ML-HSE predicts that TaPaRb₂O₆ in P4mm has a predicted band gap of 4.79 eV.
an ML model of an optimally tuned hybrid predicts that Mo₄La₃O₁₆F in P-1 has a predicted band gap of 6.25 eV.
ML-evGW0 predicts that Zr2RuO6 in P1 has a predicted band gap of 1.52 eV.
ML-HSE gives Hg2Br8F in P-1 a predicted band gap of 1.65 eV.
ML-HSE gives PbO₄C in P2₁/m a predicted band gap of 2.32 eV.
ML-HSE predicts that VTa₇Zn₄Mg₄Na₄N₂₀ in P1 has a predicted band gap of 2.98 eV.
ML-GW (G₀W₀@r2SCAN) gives TiZn₂Te₄ in I-4 a predicted band gap of 1.32 eV.
ML-HSE predicts that HfCe₄O₄S₄ in P6/mmm has a predicted band gap of 1.87 eV.
ML-HSE predicts that Bi₃SbO₇ in C222₁ has a predicted band gap of 3.13 eV.
ML-GW (G₀W₀@r2SCAN) predicts that Ag2B2Se3S in C2 has a predicted band gap of 2.71 eV.
ML-DD-RSH-CAM with spin-orbit coupling gives SnHf₄Pt₅S₂₀ in P2/m a predicted band gap of 1.74 eV.
ML-HSE gives Ti4Te5Se3 in I-4c2 a predicted band gap of 0.00 eV.